Rough figures, taken from calculations and perturbed at random

{"compound": "antiferrodistortive STO", "system": "magnesium incorporated on the titanium sublattice neighboring lanthanum incorporated on the strontium sublattice", "method": "approximate HSE06", "remark": "sensitive to the host's soft mode; the perfect host can distort, which the reference lacks; the host may rearrange around La_Sr–Mg_Ti(+1)", "(+/-) defect level above the top of the valence band [eV]": 0.71}
{"compound": "rhombohedral yttrium oxyfluoride", "space_group": "R-3m, No. 166", "system": "palladium hopping between interstitial positions, charge state +2", "method": "approximate r2SCAN", "remark": "In r2SCAN the search met a form with two or more host atoms on other elements' sites, 2.6 eV under the path's top; The r2SCAN search in 96 sites also met a path whose top is at only about 2.2 eV", "E_mig within the (0 0 1) plane [eV]": 2.55}
{"compound": "gallium(III) nitride (GaN)", "system": "scandium incorporated on the gallium sublattice neighboring phosphorus incorporated on the nitrogen sublattice", "method": "approximate HSE06", "association energy (isolated defects minus complex) for P_N^+ + Sc_Ga^0 → (P_N-Sc_Ga)^+ [eV]": 0.08}
{"compound": "2H-molybdenum disulphide", "system": "phosphorus incorporated on the sulfur sublattice neighboring fluorine incorporated on the sulfur sublattice", "method": "approximate HSE06", "remark": "F_S–P_S(-2) has its parts in two layers; at or just beyond a band edge in HSE06", "(-/2-) defect level above the top of the valence band [eV]": 1.2}
{"compound": "rhombohedral LAO", "space_group": "R-3c, No. 167", "system": "hydrogen interstitial defect neighboring a lanthanum vacancy", "method": "approximate HSE06", "remark": "the host may rearrange around v_La–H_i(+1)", "association energy (isolated defects minus complex) for V_La^0 + H_i^+ → (V_La-H_i)^+ [eV]": 1.51}
{"compound": "beta-silicon nitride", "space_group": "P63/m, No. 176", "system": "silicon vacancy neighboring germanium incorporated on the silicon sublattice", "method": "approximate HSE06", "remark": "Ge_Si–v_Si can rearrange into a lower defect; v_Si can rearrange into a lower defect", "association energy (isolated defects minus complex) for Ge_Si^0 + V_Si^- → (Ge_Si-V_Si)^- [eV]": 0.53}
{"compound": "cubic indium(III) oxide", "system": "tungsten incorporated on the indium sublattice neighboring carbon incorporated on the oxygen sublattice", "method": "approximate HSE06", "remark": "C_O–W_In(+7) has rearranged away from the named sites; the host may rearrange around C_O–W_In(+7); C_O–W_In(+7) may not be converged; the host may rearrange around C_O(+4); a level of C_O–W_In may be missing", "association energy (isolated defects minus complex) for C_O^4+ + W_In^3+ → (C_O-W_In)^7+ [eV]": -3.89}
{"compound": "4H-silicon carbide", "system": "fluorine incorporated on the carbon sublattice neighboring a carbon antisite on the silicon site", "method": "approximate HSE06", "association energy (isolated defects minus complex) for C_Si^0 + F_C^2+ → (C_Si-F_C)^2+ [eV]": 2.04}
{"compound": "HZO (HfZrO4)", "space_group": "Pc, No. 7", "system": "aluminum incorporated on the hafnium sublattice neighboring aluminum incorporated on the hafnium sublattice, an ordered alloy", "method": "approximate HSE06", "remark": "the host may rearrange around Al_Hf–Al_Hf(0)", "association energy (isolated defects minus complex) for neutral defects [eV]": 1.63}
{"compound": "magnesia (MgO)", "system": "oxygen vacancy neighboring nitrogen incorporated on the oxygen sublattice", "method": "approximate HSE06", "association energy (isolated defects minus complex) for N_O^- + V_O^0 → (N_O-V_O)^- [eV]": 0.61}
{"compound": "BeO", "space_group": "P63mc", "system": "Co migration by the interstitial mechanism, wurtzite, charge +1, unpaired electrons: 2", "method": "approximate HSE06", "E_mig within the (0 0 1) plane [eV]": 0.9}
{"compound": "monoclinic gallium(III) oxide", "system": "zinc incorporated on the gallium sublattice neighboring magnesium incorporated on the gallium sublattice", "method": "approximate HSE06", "association energy (isolated defects minus complex) for Mg_Ga^- + Zn_Ga^0 → (Mg_Ga-Zn_Ga)^- [eV]": 0.1}